Machine-learning estimates, not calculations

the W(100) [Im$\bar{3}$m]/ZrB$_{12}$(100) [Fm$\bar{3}$m] interface was studied in estimated r²SCAN+rVV10, where its work of separation equals 5.28 J/m².
P-3m1 Ta2C(0001) on Cmcm CaAg(001) was studied in estimated r²SCAN+rVV10, where its work of separation equals 2.37 J/m².
Within estimated r²SCAN+rVV10, the NbP(103) [I4$_{1}$md]/HfN(100) [Fm$\bar{3}$m] interface is found to have a work of separation of 2.38 J/m².
the Hf$_{5}$Al$_{3}$N(10$\bar{1}$0) [P6$_{3}$/mcm]/NaInSe$_{2}$(10$\bar{1}$4) [R$\bar{3}$m] interface was studied in estimated r²SCAN+rVV10 (remark: this method failed a lab check: work of separation), where its work of separation equals 1.69 J/m².
the Co(110) [Fm$\bar{3}$m]/TbPO$_{4}$(100) [I4$_{1}$/amd] interface was studied in estimated r²SCAN+rVV10 (remark: this method failed a lab check: work of separation), where its work of separation equals 1.06 J/m².
Within estimated r²SCAN+rVV10, the WN(10$\bar{1}$0) [P$\bar{6}$m2]/ThNi$_{2}$(0001) [P6/mmm] interface is found to have a work of separation of 3.11 J/m².
Within estimated r²SCAN+rVV10, the NiSb$_{2}$(010) [Pnnm]/As$_{2}$Te$_{3}$(100) [C2/m] interface (remark: this method failed a lab check: work of separation) is found to have a work of separation of 0.66 J/m².
Within estimated r²SCAN+rVV10, Pm-3m HoTl(110) on P63mc CdS(11-20) (remark: this method failed a lab check: work of separation) is found to have a work of separation of 1.42 J/m².
the Cu$_{2}$SnTe$_{3}$(010) [Imm2]/ZrO$_{2}$(110) [Pca2$_{1}$] interface was studied in estimated r²SCAN+rVV10 (remark: this method failed a lab check: work of separation), where its work of separation equals 0.5 J/m².
Within estimated r²SCAN+rVV10, Y(0001)/lithiophosphate-type Li$_{3}$PO$_{4}$(110) (remark: this method failed a lab check: a work of adhesion's change between two substrates) is found to have a work of separation of 0.79 J/m².
the NbSe$_{2}$(0001) [P6$_{3}$/mmc]/Mo$_{2}$C(010) [Pbcn] interface was studied in estimated r²SCAN+rVV10, where its work of separation equals 1.98 J/m².
Within estimated r²SCAN+rVV10, the TbMg(110) [Pm$\bar{3}$m]/Rh(111) [Fm$\bar{3}$m] interface is found to have a work of separation of 4.27 J/m².
the Si$_{2}$CN$_{4}$(100) [Aea2]/Mg$_{2}$Sn(111) [Fm$\bar{3}$m] interface was studied in estimated r²SCAN+rVV10, where its work of separation equals 1 J/m².
Within estimated r²SCAN+rVV10, Pbcn Rh2S3(100) on I4/m Ba2CaWO6(001) is found to have a work of separation of 1.2 J/m².
Within estimated r²SCAN+rVV10, the NdZn(110) [Pm$\bar{3}$m]/Nb$_{2}$C(100) [Pnma] interface is found to have a work of separation of 2.97 J/m².
Within estimated r²SCAN+rVV10, the ZnCN$_{2}$(110) [I$\bar{4}$2d]/CuI(110) [F$\bar{4}$3m] interface is found to have a work of separation of 0.41 J/m².
the Ti(10$\bar{1}$0) [P6$_{3}$/mmc]/Fe$_{3}$C(010) [Pnma] interface was studied in estimated r²SCAN+rVV10, where its work of separation equals 4.76 J/m².
the Ni$_{3}$S$_{2}$(21$\bar{3}$1) [R32]/PbI$_{2}$(0001) [P6$_{3}$mc] interface was studied in estimated r²SCAN+rVV10 (remark: this method failed a lab check: work of separation), where its work of separation equals 0.25 J/m².
the CoS$_{2}$(100) [Pa$\bar{3}$]/Ni$_{3}$N(0001) [P6$_{3}$22] interface was studied in estimated r²SCAN+rVV10, where its work of separation equals 2.78 J/m².
the Lu(10$\bar{1}$1) [P6$_{3}$/mmc]/NbRuSb(100) [F$\bar{4}$3m] interface was studied in estimated r²SCAN+rVV10 (remark: this method failed a lab check: work of separation), where its work of separation equals 3.11 J/m².
Pm-3m YbIn(111) on I4/mcm Zr2Ni(110) was studied in estimated r²SCAN+rVV10, where its work of separation equals 3.31 J/m².
the Nb$_{2}$Se$_{3}$(10$\bar{1}$) [P2$_{1}$/m]/K$_{2}$PdCl$_{6}$(110) [Fm$\bar{3}$m] interface was studied in estimated r²SCAN+rVV10 (remark: this method failed a lab check: work of separation), where its work of separation equals 0.55 J/m².
Within estimated r²SCAN+rVV10, Pt$_{3}$Sn(111)/rhenium trioxide-type ReO$_{3}$(110) (remark: this method has passed no lab check, and failed one on pairs that react) is found to have a work of separation of 0.55 J/m².
Within estimated r²SCAN+rVV10, the SrPd$_{5}$(0001) [P6/mmm]/MgH$_{2}$(101) [P4$_{2}$/mnm] interface (remark: this method failed a lab check: work of separation) is found to have a work of separation of 2.82 J/m².
Al(111)/β-NaFeO2-type LiGaO$_{2}$(100) was studied in estimated r²SCAN+rVV10 (remark: this method failed a lab check: a work of adhesion's change between two substrates), where its work of separation equals 1.92 J/m².
the W(110) [Im$\bar{3}$m]/LaOS(201) [Cmce] interface was studied in estimated r²SCAN+rVV10 (remark: this method failed a lab check: work of separation), where its work of separation equals 2.09 J/m².
Within estimated r²SCAN+rVV10, I4/mmm Sr2TiO4(001) on Fd-3m Ge(110) is found to have a work of separation of 0.81 J/m².
the Co$_{2}$Al$_{9}$(001) [P2$_{1}$/c]/RbF(100) [Fm$\bar{3}$m] interface was studied in estimated r²SCAN+rVV10 (remark: this method failed a lab check: work of separation), where its work of separation equals 0.57 J/m².
the Ge(110) [Fd$\bar{3}$m]/V$_{2}$MoO$_{8}$(010) [Cmm2] interface was studied in estimated r²SCAN+rVV10, where its work of separation equals 1.34 J/m².
P6/mmm YCu5(10-10) on I41md NbAs(103) was studied in estimated r²SCAN+rVV10, where its work of separation equals 2.46 J/m².
Within estimated r²SCAN+rVV10, P63/mmc BN(0001) on Cmc21 Ag5SbS4(110) is found to have a work of separation of 0.27 J/m².
the BiOI(001) [P4/nmm]/Rb$_{3}$AuO(100) [Pm$\bar{3}$m] interface was studied in estimated r²SCAN+rVV10, where its work of separation equals 0.34 J/m².